# Neural-network predictions for possibly hypothetical materials (not simulated directly)

Hf3Au4Sn4 (space group Pmn21) was studied in ML-DFT-r2SCAN, where its estimated band gap equals 0.00 eV.
K2CrBr4 (space group P21/c) was studied in ML-r2SCAN+U+rVV10, where its estimated band gap equals 1.76 eV.
Within ML-DFT-r2SCAN, NbMo7 (space group R-3m) is found to have an estimated band gap of 0.00 eV.
Mg2Ni3Rh (space group R-3m) was studied in ML-DFT-r2SCAN, where its estimated band gap equals 0.00 eV.
Within ML-DFT-r2SCAN, CuFeO3 (space group R-3) is found to have an estimated band gap of 0.31 eV.
Within ML-DFT-r2SCAN, Mg4Ag5 (space group P63/mcm) is found to have an estimated band gap of 0.00 eV.
Mg4Ni3P2Rh3 (space group P-1) was studied in ML-DFT-r2SCAN, where its estimated band gap equals 0.00 eV.
Within ML-DFT-r2SCAN, Zr2Ta3N6 (space group P63/mcm) is found to have an estimated band gap of 0.00 eV.
InZr6N4 (space group Cmcm) was studied in ML-DFT-r2SCAN, where its estimated band gap equals 0.00 eV.
Within ML-DFT-r2SCAN, MnNi2AgN (space group P4/mmm) is found to have an estimated band gap of 0.00 eV.
Pt6Eu5Ni (space group Immm) was studied in ML-DFT-r2SCAN, where its estimated band gap equals 0.00 eV.
SrMgRu2Ge2 (space group P4mm) was studied in ML-DFT-r2SCAN, where its estimated band gap equals 0.00 eV.